# Properties predicted by machine learning for real and hypothetical materials

Sc2FeGa8 (P4/mmm)
functional: ML-r²SCAN
plasma energy ħω_p: 3.64 eV

AgRuS3 (Pca21)
functional: ML-r2SCAN+rVV10
heat of formation: -0.34 eV/atom

Co3 Mo2 O24 V6 W1 (P4₁, tetragonal)
functional: ML-r2SCAN+U and HSE06
low-frequency dielectric constant: 23.4

Ce1 K2 N4 U1 (P2/m, monoclinic), (110)-oriented surface
functional: ML-r2SCAN+rVV10
ionization potential: 2.77 eV

SrCrO4 (I41/amd)
functional: ML-HSE06 with spin-orbit coupling where it matters, over all directions
electron band mass: 1.47 m0

AlAsSb (Sb fraction 0.8125)/Zn₀.₃₇₅Mg₀.₆₂₅S₀.₄₃₇₅Se₀.₅₆₂₅ on a (001) In₀.₃₁₂₅Ga₀.₆₈₇₅As substrate
functional: ML-HSE06 + spin-orbit coupling
remark: this method failed a lab check
valence band lineup (AlAs₀.₁₈₇₅Sb₀.₈₁₂₅ measured from Zn₀.₃₇₅Mg₀.₆₂₅S₀.₄₃₇₅Se₀.₅₆₂₅): 2.20 eV

Sc4InBiN2 (P-6m2)
functional: ML-r²SCAN
predicted band-gap energy: 0.00 eV

beta-tungsten, dilute-limit Ga incorporation
functional: ML-r²SCAN
solution enthalpy referenced to the pure solute element: 0.50 eV

HfCo/AlGaN₂ (0001̄) stack
functional: ML-r²SCAN
specific interface energy γi: 0.49 J/m²

F2 Mo2 O7 Se1 Te1 (P1̄, triclinic), (010)-oriented surface, from the bulk band edges
functional: ML-HSE06
ionization potential: 8.36 eV

As₃₇Sb₁₄Se₄₉ glass
functional: ML-r2SCAN+D3
remark: a learned potential made the glass
ΔE_form: -0.04 eV/atom

Ge₉Mo₁₄Si₆Te₇₁ glass
functional: ML-r2SCAN with HSE06's shift
remark: a learned potential made the glass; this method failed a lab check
predicted Tauc band gap: 0.83 eV

PtSb (101̄0) on Sb₂S₃ (100)
functional: ML-r2SCAN+rVV10 with HSE06 band edges
remark: this method failed a lab check
n-type Schottky barrier: 0.56 eV

Si₁₃Sn₂₀Te₆₇ glass
functional: ML-r2SCAN+D3
remark: a learned potential made the glass
ΔE_form: -0.03 eV/atom

Cu1 O9 Si4 (Pnnm, orthorhombic)
functional: ML-r²SCAN
remark: without LO-TO splitting
highest Γ-point phonon frequency: 1245 cm^-1

Lu/diamond (001) stack
functional: ML-r²SCAN
specific interface energy γi: 1.78 J/m²

Ti (0001) bonded to A-type sesquioxide-structured La₂O₃ (0001)
functional: ML-r2SCAN+rVV10
remark: this method failed a lab check
work of separation W_sep: 2.07 J/m²

Bi (bismuth) (R3̄m, rhombohedral), dilute-limit Ir incorporation
functional: ML-r2SCAN+rVV10
solution enthalpy referenced to the pure solute element: 1.92 eV

ScNi₅/Si (001) stack, with interfacial As
functional: ML-r2SCAN with HSE06 band edges
remark: this method failed a lab check
n-type Schottky barrier: 0.34 eV

Bi1 Te3 Tl1 (R3c, rhombohedral), Te diffusion via vacancies, ion charge: -2, path: the easiest
functional: ML-r2SCAN on a learned potential's paths
migration energy: 0.62 eV

HgScAlGeO6 (C2), (100) surface
functional: ML-r²SCAN
ionization potential: 6.80 eV

Ga1 La1 O6 W1 (P2₁/m, monoclinic), (120)-oriented surface
functional: ML-r2SCAN+U
ionization potential: 7.04 eV

Ti₂CCl₂/ML HfS₂ contact
functional: ML-r2SCAN+rVV10
unrelaxed work of adhesion: 0.24 J/m²

Cs3 Gd1 I6 O20 Si1 (P1̄, triclinic)
functional: ML-r²SCAN
predicted band-gap energy: 3.89 eV